Calculated results with some random noise added

Crystal & Symmetry & Case & Method & Remark & Result \\
\hline
zinc-blende GaP & F-43m & H_i-v_P associate & approximate HSE06 hybrid DFT & v_P–H_i can rearrange into a lower defect & transition level above valence band (0/-1) 1.24 eV \\
rhombohedral perovskite LaAlO3 & - & v_Al-Ca_La associate & approximate HSE06 hybrid DFT & the host may rearrange around Ca_La–v_Al(0) & transition level above valence band (0/-4) 1.21 eV \\
h-BN & P63/mmc & interstitial H next to interstitial H & approximate HSE06 hybrid DFT & - & transition level above valence band (0/-2) 4.74 eV \\
4H-SiC & - & v_Si-B_C associate & approximate HSE06 hybrid DFT & B_C–v_Si(0) can rearrange into a lower defect; B_C–v_Si(-1) can rearrange into a lower defect; B_C–v_Si can rearrange into a lower defect & transition level above valence band (0/-1) 1.06 eV \\
HfO2 & Pca2_1 & Ta_Hf-Sc_Hf associate & approximate HSE06 hybrid DFT & some electrons of Sc_Hf–Ta_Hf(-5) may be the host's own; Sc_Hf–Ta_Hf(-5) may not be converged; some electrons of Sc_Hf–Ta_Hf(-6) may be the host's own; Sc_Hf–Ta_Hf(-6) may not be converged & transition level above valence band (-5/-6) 6.21 eV \\
ordered Hf0.5Zr0.5O2 & Pc & Sc_Hf-C_O associate, ordered mixed crystal & approximate HSE06 hybrid DFT & - & transition level above valence band (-1/-3) 3.77 eV \\
Si2N2O & Cmc21 & B on Si's site next to a vacancy of N & approximate HSE06 hybrid DFT & B_Si–v_N(+2) can rearrange into a lower defect; B_Si–v_N can rearrange into a lower defect & transition level above valence band (+2/0) 1.13 eV \\
diamond cubic Si & - & C_i-Ge_Si associate & approximate HSE06 hybrid DFT & - & transition level above valence band (+1/0) 0.49 eV \\